Approximate values from a learned model for known or invented materials:

compound & space group & functional & remark & result \\
\hline
At3Na2MoBr6 & C2/m, monoclinic & ML-r²SCAN+rVV10 shifted to the HSE06 gap & - & direct optical absorption coefficient α at λ = 589 nm 6.3 per μm \\
film of Mg(0001) on AgScSe2(10-10), coincidence cell 2 & - & ML-r²SCAN+rVV10 with HSE06 band edges & this method failed a lab check & hole barrier height 0.91 eV \\
InFeTiMg & P4mm, tetragonal & ML-r2SCAN meta-GGA & - & S-wave velocity VS 2.80 km s⁻¹ \\
YAcSi2B2O10 & Pnc2, orthorhombic & ML-r2SCAN meta-GGA & - & linear birefringence 0.022 \\
SnZrCa2N4 & P2/m, monoclinic & ML-r2SCAN meta-GGA & - & zero-point vibrational energy 60.7 meV/atom \\
Au2Pd8Zr & C2/m, monoclinic & ML-r2SCAN meta-GGA & - & RMS Fermi velocity 4.10 ×10⁵ m/s \\
BiSc5S4 & I4/m, tetragonal & ML-r²SCAN+rVV10 & - & S-wave velocity VS 3.29 km s⁻¹ \\
Rh4Zn3Ge & Pnna & ML-r2SCAN meta-GGA & - & negative ratio of transverse to axial strain 0.312 \\
Sn3RuSe2S6 & P3m1, trigonal & ML-r²SCAN+rVV10 & - & glass limit of κ_lat 0.576 W/(m·K) \\
TiSi(210)/AlO2H(100) & - & ML-r²SCAN+rVV10 & - & interface dipole potential step ΔV 1.19 eV \\
Ba4PS2Cl & I4/mmm, tetragonal & ML-r²SCAN+rVV10 shifted to the HSE06 gap & - & estimated offset of the absorption onset above the band gap 0.004 eV \\
Ti32Sc21ZrHf7Lu3 & P3, trigonal & ML-r2SCAN meta-GGA & - & CIE L* 78.6 \\
GaNi4Gd2Sb3 & P-4m2, tetragonal & ML-r2SCAN meta-GGA & - & elastic constant C66 41.5 GPa \\
InGa2Zn & C2/c, monoclinic & ML-r2SCAN meta-GGA & - & ωp,min 7.21 eV \\
InFe2Mo3 & Pbam & ML-r²SCAN+rVV10 & - & Re εr at 633 nm wavelength 1.0 \\
MnFe8V3 & R3m, rhombohedral & ML-r2SCAN meta-GGA & - & negative ratio of transverse to axial strain 0.238 \\